A fitted model's guesses for real and hypothetical materials (not simulated directly)

formula; symmetry; theory; estimated band gap [eV]
K4Ba8SbAs3O4; Pmm2; ML-HSE06; 1.4